Crystal; Functional; Shear modulus [GPa]
fresnoite-type (NH4)2V3O8; ML-r²SCAN; 28.1